MnIn$_{2}$FeO$_{6}$ (I2$_{1}$2$_{1}$2$_{1}$, no. 24) was studied in ML-r2SCAN+U shifted to the HSE06 gap, where its optical absorption edge at 1 μm⁻¹ (direct transitions only) equals 2.77 eV.
Within ML-HSE06, CsNa$_{3}$ScSn$_{2}$F$_{13}$ (P-1, no. 2) is found to have a predicted smallest direct gap including spin–orbit coupling (SOC) of 5.26 eV.
Within ML-r2SCAN, BaRhC2 (Cmcm) is found to have an elastic modulus c$_{12}$ of 42 GPa.
TaSn$_{4}$ (C2/c, no. 15) was studied in ML-r2SCAN, where its average interband contribution to Im(ε) in the 800–2500 nm range equals 48.1.